ML-r²SCAN predicts that amorphous HfSiO<sub>4</sub> with a BeTi overlayer, with 7 O/nm² at the interface (remark: a learned potential made the glass; this method failed a lab check) has an effective work function of 4.0 eV.
ML-r²SCAN predicts that amorphous SiO<sub>2</sub> with a crystalline MoN overlayer (remark: a learned potential made the glass; this method failed a lab check) has an effective work function of 4.0 eV.
ML-r²SCAN gives crystalline Pt3Au on amorphous HfSiO4 with 2 O/nm² between them (remark: a learned potential made the glass; this method failed a lab check) an effective work function of 6.1 eV.
ML-r²SCAN predicts that Cu3Al on amorphous HfO2 (remark: a learned potential made the glass; this method failed a lab check) has an effective work function of 3.9 eV.
ML-r²SCAN gives amorphous ZrO<sub>2</sub> with a crystalline Ag<sub>3</sub>Ni overlayer, with 2 O/nm² at the interface (remark: a learned potential made the glass; this method failed a lab check) an effective work function of 4.9 eV.
ML-r²SCAN predicts that amorphous HfO<sub>2</sub> with a GaHf overlayer, with 2 O/nm² at the interface (remark: a learned potential made the glass; this method failed a lab check) has an effective work function of 3.8 eV.
ML-r²SCAN predicts that amorphous ZrO<sub>2</sub> with a Bi<sub>3</sub>Hf overlayer (remark: a learned potential made the glass; this method failed a lab check) has an effective work function of 3.9 eV.
ML-r²SCAN gives amorphous Al<sub>2</sub>O<sub>3</sub> with an Ir<sub>3</sub>Ru overlayer (remark: a learned potential made the glass; this method failed a lab check) an effective work function of 4.9 eV.
ML-r²SCAN gives crystalline MoC on amorphous Al2O3 with 7 O/nm² between them (remark: a learned potential made the glass; this method failed a lab check) an effective work function of 5.0 eV.
ML-r²SCAN gives amorphous Al<sub>2</sub>O<sub>3</sub> with a largely disordered Sc<sub>3</sub>Os overlayer (remark: a learned potential made the glass; this method failed a lab check) an effective work function of 3.4 eV.
ML-r²SCAN gives amorphous Al<sub>2</sub>O<sub>3</sub> with a Cd<sub>3</sub>Mo overlayer (remark: a learned potential made the glass; this method failed a lab check) an effective work function of 3.9 eV.
ML-r²SCAN predicts that amorphous SiO<sub>2</sub> with a CaAl overlayer (remark: a learned potential made the glass; this method failed a lab check) has an effective work function of 3.0 eV.
ML-r²SCAN predicts that amorphous ZrO<sub>2</sub> with an IrNi overlayer (remark: a learned potential made the glass; this method failed a lab check) has an effective work function of 4.6 eV.
ML-r²SCAN gives amorphous Al<sub>2</sub>O<sub>3</sub> with a crystalline NbN overlayer (remark: a learned potential made the glass; this method failed a lab check) an effective work function of 3.4 eV.
ML-r²SCAN predicts that amorphous ZrO<sub>2</sub> with a Bi<sub>3</sub>Pd overlayer, with 2 O/nm² at the interface (remark: a learned potential made the glass; this method failed a lab check) has an effective work function of 4.6 eV.
ML-r²SCAN gives amorphous SiO<sub>2</sub> with a Ta<sub>3</sub>Mo overlayer (remark: a learned potential made the glass; this method failed a lab check) an effective work function of 4.0 eV.